Approximate values from a learned model for possibly hypothetical materials (not first-principles results)

crystal, space group, case, method, remark, result
amorphous As35Ge32S19Se14, -, -, an ML model of a learned potential, -, dens. 4.2 g/cm3
"Fm-3m Pt (110)/R-3m RbTmO2 (10-14) interface, fit 2", -, -, ML-r2SCAN+rVV10, this method failed a lab check, work of interfacial separation 1.5 J m-2
LiGaTiSiO6, Cm, at 300 K, ML-r²SCAN, -, κ_lat without phonon-isotope scattering 6 W/(m·K)
ZnP2, P43212, O on the P site, ML-HSE06, further charges may be stable, (0/-) charge transition level above the VBM 1.3 eV